Surrogate-model predictions

crystal, method, remark, work of separation [J/m²]
β-gallia-type Ga2O3(010) covered by Ba(110), ML-predicted r2SCAN+rVV10, this method failed a lab check: a work of adhesion's change between two substrates, 2.81
NbB(001) (Cmcm) on top of AuSn(10-11) (P6_3/mmc), ML-predicted r2SCAN+rVV10, -, 2.64
LaTaO4(100) (P2_1/c) on top of Cu3TaSe4(110) (P-43m), ML-predicted r2SCAN+rVV10, -, 0.74
P-4m2 InGaP2(112) [zincblende (110)] on F-43m InP(110), ML-predicted r2SCAN+rVV10, -, 1.72
Si-ended Mo5Si3(110) covered by Pt(111), ML-predicted r2SCAN+rVV10, "this method has passed no lab check, and failed one on pairs that react", 4.3
ThNi2(10-10) (P6/mmm) on top of YCo5(11-21) (P6/mmm), ML-predicted r2SCAN+rVV10, -, 3.92
Pm-3m SrTl(110) on P63/mmc Tb(0001), ML-predicted r2SCAN+rVV10, -, 1.62
P63/mmc Li3As(10-10) on R-3m Ca2PI(0001), ML-predicted r2SCAN+rVV10, -, 0.31
YAlO3(100) covered by K(110), ML-predicted r2SCAN+rVV10, this method failed a lab check: a work of adhesion's change between two substrates, 0.57
HfSi(001) (Pnma) on top of TlInS2(0001) (P6_3/mmc), ML-predicted r2SCAN+rVV10, this method failed a lab check: work of separation, 1.19
P63/mmc AuSn(0001) on P-3m1 CaI2(0001), ML-predicted r2SCAN+rVV10, this method failed a lab check: work of separation, 0.28
W(110) (Im-3m) on top of TaNi2(001) (I4/mmm), ML-predicted r2SCAN+rVV10, -, 5.01
F-43m GaAs(111)B on P-3m1 SrMg2Sb2(0001), ML-predicted r2SCAN+rVV10, -, 1.17
FeCo(110) (Pm-3m) on top of BeS(110) (F-43m), ML-predicted r2SCAN+rVV10, this method failed a lab check: work of separation, 1.52
Hf3Ge(100) (P4_2/n) on top of Au(100) (Fm-3m), ML-predicted r2SCAN+rVV10, -, 3.89
Fm-3m Ag(110) on P21/c MoO2(10-1), ML-predicted r2SCAN+rVV10, -, 0.93
HfMo2(111) (Fd-3m) on top of GaN(10-10) (P6_3mc), ML-predicted r2SCAN+rVV10, this method failed a lab check: work of separation, 3.36
Y3Ge4(001) (Cmcm) on top of GaN(11-20) (P6_3mc), ML-predicted r2SCAN+rVV10, this method failed a lab check: work of separation, 1.82
MgF2(100) (P4_2/mnm) on top of Si3Ge(112) (P-4m2) [diamond structure (110)], ML-predicted r2SCAN+rVV10, -, 0.6
Sm2O2S(0001) (P-3m1) on top of BAs(111)A (F-43m), ML-predicted r2SCAN+rVV10, -, 2.07
P21/c Pd7Se2(001) on Fm-3m Rb2S(110), ML-predicted r2SCAN+rVV10, this method failed a lab check: work of separation, 0.91
TaAs(101) (I4_1md) on top of ZnCN2(110) (I-42d), ML-predicted r2SCAN+rVV10, this method failed a lab check: work of separation, 0.96
LaPd3(110) (Pm-3m) on top of SrHfO3(001) (Pnma), ML-predicted r2SCAN+rVV10, this method failed a lab check: work of separation, 1.89
TiAl(001) (P4/mmm) on top of Pa(101) (I4/mmm), ML-predicted r2SCAN+rVV10, -, 3.56